Estimates, from a fitted model

# ML-estimated lattice constant a [ångströms]; ML-estimated shear modulus G [GPa]
Ni0.93Ge0.07 (space group No. 225): 6.172 80
CuMnYb (space group No. 194): 6.270 30.8
MnN4Nb (space group No. 109): 5.232 88
Ba6Eu0.3Lu1.7W3O18 (space group No. 166): 6.57 58
Nd2Ti1.25Al1.75O3.5N3.5 (space group No. 113): 4.695 97
Ir3Ni20P6 (space group No. 225): 8.35 74
Ce3NbP5 (space group No. 193): 8.81 52
MnNi0.02Au0.98Sb (space group F-43m): 6.40 20.5